| Crystal | Symmetry | Functional | Total (electronic + ionic) dielectric constant |
|---|---|---|---|
| Hf2Ga4Cu2Te3Se6 | C2/c | ML-r2SCAN and r2SCAN+rVV10 | 13.0 |
| cubic Ba₄MnSn₃O₁₂ | Im3̄m, no. 229 | ML-r2SCAN+U and HSE06 | 23.9 |
| Cu4Nb2O9 | P-3c1 | ML-r2SCAN+U and HSE06 | 19.9 |
| Cs2LiMgAsSe | C2/m | ML-r2SCAN and HSE06 | 10.2 |
| CsMgCl3 | P63/mmc | ML-r2SCAN and r2SCAN+rVV10 | 6.29 |
| BeCd4Ga2Te10 | C2221 | ML-r2SCAN meta-GGA | 12.8 |
| ZnAl2O4 | P21/c | ML-r2SCAN meta-GGA | 7.1 |
| monoclinic Ca₂Mg₄Zn₃W₃O₁₈ | C2/m, no. 12 | ML-r2SCAN meta-GGA | 22.2 |
| orthorhombic Ca₂BeAs₂ | Cmc2₁, no. 36 | ML-r2SCAN meta-GGA | 15.4 |
| monoclinic KCrZrS₄ | P2/m, no. 10 | ML-r2SCAN and r2SCAN+rVV10 | 16.3 |
| orthorhombic TlAsO₂ | Pbcm, no. 57 | ML-r2SCAN meta-GGA | 16.6 |
| KRbMoH6 | P-1 | ML-r2SCAN+U and HSE06 | 7.3 |
| CuMnCr2O6 | P1 | ML-r2SCAN+U and HSE06 | 13.6 |
| orthorhombic Rb₂Al₂As₂O₇ | Fddd, no. 70 | ML-r2SCAN meta-GGA | 6.53 |
| Ca3GaAs3 | Pnma | ML-r2SCAN meta-GGA | 18.2 |
| orthorhombic KCdF₃ (potassium cadmium trifluoride) | Pnma, no. 62 | ML-r2SCAN meta-GGA | 8.1 |
| monoclinic GeRu₂O₇ | P2₁/m, no. 11 | ML-r2SCAN and r2SCAN+rVV10 | 32.0 |
| monoclinic C₄P₆N₁₂S | C2/m, no. 12 | ML-r2SCAN meta-GGA | 6.05 |
| trigonal Li₂CdO₂ | P3̄m1, no. 164 | ML-r2SCAN meta-GGA | 12.1 |
| hexagonal SrZnOS (strontium zinc oxysulfide) | P6₃mc, no. 186 | ML-r2SCAN meta-GGA | 9.9 |
| monoclinic ordered GeTe₀.₂₅S₀.₇₅ | Pm, no. 6 | ML-r2SCAN and r2SCAN+rVV10 | 31.4 |
| SrNi4O8 | R-3m | ML-r2SCAN+U, with HSE06's ε∞ | 10.0 |
| trigonal CaCu₂GeSe₄ | P3₁21, no. 152 | ML-r2SCAN and r2SCAN+rVV10 | 13.6 |
| triclinic Ge₃Se₄O₂ | P1̄, no. 2 | ML-r2SCAN meta-GGA | 7.4 |